tetragonal ZnSnAs2(110)/rhombohedral Al2O3(01-12) interface by ML-r²SCAN+rVV10 (remark: this method failed a lab check) => work of separation 0.6 J/m²
L21 Co2FeAl(110)/hexagonal Ru(10-11) interface by ML-r²SCAN+rVV10 (remark: this method failed a lab check) => work of separation 5.4 J/m²
Pm-3m Na3OCl(100) on C2/m HgCdO2(11-1) by ML-r²SCAN+rVV10 (remark: this method failed a lab check) => work of separation 1.0 J/m²
orthorhombic MoP2(010)/L12 NbIr3(111) interface by ML-r²SCAN+rVV10 (remark: this method failed a lab check) => work of separation 3.4 J/m²